Predictions of a model fitted to DFT for real and hypothetical materials (not calculations).

an ML model of the study of a defect (r²SCAN+rVV10, against HSE06's band edges, with one trapped carrier's self-interaction removed) run on CdMg2Te3 (Cc, #9), point defect Co_Mg (remark: further charges may be stable) finished: defect formation energy for a midgap Fermi level, minimized over the allowed atomic chemical potentials = 0.50 eV
ML-r²SCAN on a learned potential's paths run on Ba4PdPt (C2/c, #15), Pt vacancy (v_Pt) diffusion, path: the easiest finished: activation barrier for hopping = 1.44 eV